Predictions of a model fitted to DFT (not calculations):

With ML-r²SCAN, we obtain for Os3Ir8Sn29Pr10Ca3 (No. 111) (remark: 4f levels left out) an estimated energy gap of 0.00 eV.